At the ML-r2SCAN level, a solid solution of palladium in tungsten at a temperature of 600 K shows a Gibbs free energy of grain boundary segregation of -1.51 eV. At the ML-r2SCAN level, the a-SiO$_{2}$/W$_{3}$Lu interface (remark: a learned potential made the glass; this method failed a lab check) shows a metal gate effective work function of 3.56 eV. According to ML-HSE06 with spin–orbit coupling, AlAs0.875Sb0.125/In0.125Al0.875As on InAs0.4375P0.5625(110) (remark: this method failed a lab check) has a hole barrier from AlAs$_{0.875}$Sb$_{0.125}$ into In$_{0.125}$Al$_{0.875}$As of 0.10 eV. At the ML-r²SCAN+rVV10 with HSE06 band edges level, the ZrN(100) (Fm$\bar{3}$m)/Sr$_{3}$SiO$_{5}$(101) (P4/ncc) interface (remark: this method failed a lab check) shows an electron Schottky barrier of 1.35 eV. At the ML-r2SCAN level, BaCu2S2 (space group P-3m1) shows a r2SCAN electronic dielectric constant of 7.97. At the ML-r2SCAN level, Pr$_{3}$WO$_{6}$(BO$_{3}$) (space group #173) (remark: without LO-TO splitting) shows a highest optical phonon frequency at Γ of 1328 cm⁻¹. According to ML-HSE06, the (312) stannite-type Cu$_{2}$CoGeSe$_{4}$ surface (from the bulk band edges) has a valence band maximum below the vacuum level of 5.85 eV. At the ML-r2SCAN level, PdGa/GaSb(001) shows an areal energy density of the interface of 0.76 J/m^2. According to ML-BEEF-vdW, on RPBE's structures, the (110) surface of CoAg (space group Pm-3m) has a Cl adsorption energy (BEEF-vdW) of -1.09 eV. At the ML-HSE06 level, Rb$_{2}$AmTe$_{3}$O$_{12}$ (space group #166) shows a predicted energy band gap of 2.74 eV. According to ML-r²SCAN+rVV10, RbS$_{3}$ (space group #11) (temperature: 300) has an average lattice thermal conductivity κ$_{L}$ at 300 K without isotope scattering (Boltzmann transport equation, r2SCAN) of 0.61 W/m·K. According to ML-r2SCAN, CaMgTa$_{6}$CN$_{3}$ (space group #38) has a modulus of elasticity in shear of 122 GPa. According to ML-r2SCAN, Sr$_{2}$Ca$_{3}$Ge$_{2}$N$_{6}$ (space group #15) has a B$_{0}$ of 89 GPa. According to ML-r2SCAN, the (0001) Rh$_{4}$Al$_{3}$Ti surface (space group #164) has a r²SCAN adsorption energy of O of -0.55 eV. According to ML-r2SCAN, CuVO2(SeO3) (space group Pbcm) has a hole effective mass m$_{h}$* of 5.7 mₑ. According to ML-r²SCAN with HSE06 band edges, N at the O position (N$_{O}$) in CaC$_{2}$O$_{4}$ (space group #53) (remark: further charges may be stable) has an acceptor level (0/-) above E$_{v}$ of 3.16 eV. At the ML-r2SCAN level, Na$_{6}$BaBr$_{8}$ (space group #225) shows a modulus of elasticity in shear of 10.1 GPa. At the ML-r2SCAN level, a pair of Bi_Ga and Ga_Bi antisite defects in BiGa(SeO$_{3}$)$_{3}$ (space group #221) (charge: 0) shows a total energy change on exchanging the positions of two nearby atoms of 1.69 eV. At the ML-r²SCAN, quasi-harmonic to first order level, LaWSbO$_{6}$ (space group #29) shows a mean linear thermal expansion coefficient at 300 K from r2SCAN of 9.0 ppm/°C. According to ML-r2SCAN, a-Te-Ge (37 at.% Ge, balance Te) (remark: a learned potential made the glass) has an ε$_{s}$ of 29.5. According to ML-r2SCAN, a-Si-Ba-B-O (cation ratio Si:Ba:B = 53:31:16) (remark: a learned potential made the glass) has an ε$_{s}$ of 7.9. According to ML-r²SCAN+rVV10 with HSE06 band edges, the Pt$_{2}$Si$_{3}$(10$\bar{1}$0) (P6$_{3}$/mmc)/LaP(100) (Fm$\bar{3}$m) interface (remark: this method failed a lab check) has an electron Schottky barrier of -0.39 eV. According to ML-r²SCAN with HSE06 band edges, Al at the Ge position (Al$_{Ge}$) in BaGe$_{4}$O$_{9}$ (space group #188) (defect formation energy minimized over growth conditions) (remark: further charges may be stable) has an energy of defect formation with the Fermi level at the gap centre of 0.57 eV. At the ML-r2SCAN level, NaPtSb (space group #187) shows a B$_{0}$ of 66 GPa.